Estimated by a model fitted to DFT

| compound | space group | case | functional | remark | result |
|---|---|---|---|---|---|
| h-BN | P6$_3$/mmc | Na at the B position adjacent to Be at the B position ($\mathrm{Na_{B}}$–$\mathrm{Be_{B}}$) | surrogate HSE | shallow levels aren't counted | trap level E$_t$ − E$_v$ (+/0) 0.3 eV |
| zinc-blende GaP | F-43m | F on P's site next to Si on Ga's site | ML-estimated HSE | - | association energy (positive if bound) for $\mathrm{F_{P}}$[0] + $\mathrm{Si_{Ga}}$[+] → ($\mathrm{F_{P}}$–$\mathrm{Si_{Ga}}$)[+] 0.56 eV |
| monoclinic ZrO$_2$ | - | O on the Zr site adjacent to La at the Zr position ($\mathrm{O_{Zr}}$–$\mathrm{La_{Zr}}$) | ML-HSE | - | association energy (positive if bound) for E$_F$ at the CBM 0.15 eV |
| ZnGaInO$_4$ | P2/m | Fe in an interstitial position adjacent to Re at the Zn position ($\mathrm{Fe_{i}}$–$\mathrm{Re_{Zn}}$), ordered alloy structure | ML-predicted HSE | shallow levels aren't counted | trap level E$_t$ − E$_v$ (+/0) 2.95 eV |
| baddeleyite-type HfO$_2$ | - | K in an interstitial position adjacent to Y at the Hf position ($\mathrm{K_{i}}$–$\mathrm{Y_{Hf}}$) | estimated HSE | shallow levels aren't counted | trap level E$_t$ − E$_v$ (0/2-) 5.68 eV |
| β-Si$_3$N$_4$ | - | Sn at the Si position adjacent to Mg at the Si position ($\mathrm{Sn_{Si}}$–$\mathrm{Mg_{Si}}$) | surrogate HSE | - | association energy (positive if bound) for E$_F$ at the VBM 0.39 eV |
| WS2 | P63/mmc | Te migration by the interstitial mechanism, bulk 2H, charge +2 | ML-predicted r²SCAN | - | migration barrier 1.18 eV |
| MgO | Fm-3m | P on Mg's site next to interstitial Mn | ML-HSE | - | association energy (positive if bound) for $\mathrm{P_{Mg}}$[+] + $\mathrm{Mn_{i}}$[+] → ($\mathrm{P_{Mg}}$–$\mathrm{Mn_{i}}$)[2+] 1.3 eV |
| wurtzite AlN | - | Co in an interstitial position adjacent to C at the N position ($\mathrm{Co_{i}}$–$\mathrm{C_{N}}$) | ML-predicted HSE | - | association energy (positive if bound) for $\mathrm{C_{N}}$[0] + $\mathrm{Co_{i}}$[+] → ($\mathrm{C_{N}}$–$\mathrm{Co_{i}}$)[+] 1.87 eV |
| bixbyite In$_2$O$_3$ | Ia$\bar{3}$ | Te at the O position adjacent to Mo at the In position ($\mathrm{Te_{O}}$–$\mathrm{Mo_{In}}$) | ML-HSE | - | association energy (positive if bound) for $\mathrm{Mo_{In}}$[3+] + $\mathrm{Te_{O}}$[0] → ($\mathrm{Mo_{In}}$–$\mathrm{Te_{O}}$)[3+] 0.31 eV |
| β-Ga$_2$O$_3$ | C2/m | Ga-vacancy-assisted migration of Ga-site As, singly negative | ML-predicted HSE | - | migration barrier 3.31 eV |
| molybdenite (MoS$_2$) | P6$_3$/mmc | Se at the S position adjacent to Al at the Mo position ($\mathrm{Se_{S}}$–$\mathrm{Al_{Mo}}$) | ML-estimated HSE | shallow levels aren't counted | trap level E$_t$ − E$_v$ (2-/3-) 1.05 eV |
| wurtzite GaN | P6$_3$mc | Y at the Ga position adjacent to P at the N position ($\mathrm{Y_{Ga}}$–$\mathrm{P_{N}}$) | estimated HSE | - | association energy (positive if bound) for neutral pair from neutral constituents -0.44 eV |
| zinc-blende GaSb | - | F at the Sb position adjacent to As at the Ga position ($\mathrm{F_{Sb}}$–$\mathrm{As_{Ga}}$) | ML-estimated HSE | - | association energy (positive if bound) for neutral pair from neutral constituents 1.47 eV |
| α-Al$_2$O$_3$ | - | Li at the Al position adjacent to F at the O position ($\mathrm{Li_{Al}}$–$\mathrm{F_{O}}$) | ML-estimated HSE | shallow levels aren't counted | trap depth E$_c$ − E$_t$ (+/0) 7.23 eV |
| ordered ferroelectric Hf$_{0.5}$Zr$_{0.5}$O$_2$ | Pc | interstitial As diffusion, triply positive | estimated r²SCAN | - | migration barrier 1.98 eV |
| rhombohedral TaLiO$_3$ | R3c | interstitial Nb diffusion, doubly positive | ML-estimated HSE | - | migration barrier 2.05 eV |
| Sc2O3 | Ia-3 | Ta migration by the interstitial mechanism, bixbyite, charge +2 | ML-HSE | - | migration barrier 2.29 eV |
| wurtzite ZnO | - | Na in an interstitial position adjacent to Ga at the Zn position ($\mathrm{Na_{i}}$–$\mathrm{Ga_{Zn}}$) | estimated HSE | - | association energy (positive if bound) for E$_F$ at the VBM -0.53 eV |
| α-quartz SiO$_2$ | P3$_2$21 | interstitial I diffusion, singly positive | estimated HSE | - | migration barrier 0.64 eV |
| 3C-SiC | - | Se at the C position adjacent to Al at the C position ($\mathrm{Se_{C}}$–$\mathrm{Al_{C}}$) | estimated HSE | - | association energy (positive if bound) for neutral pair from neutral constituents 1.75 eV |
| rhombohedral YOF | R$\bar{3}$m | interstitial Lu diffusion, triply positive | ML-estimated r²SCAN | - | migration barrier 1.99 eV |
| hexagonal La$_2$O$_3$ | P$\bar{3}$m1 | interstitial Sc diffusion, singly positive | ML-estimated HSE | - | migration barrier 1.21 eV |
| diamond cubic Si | Fd-3m | interstitial C next to interstitial Si | ML-HSE | - | association energy (positive if bound) for E$_F$ at the CBM 3.09 eV |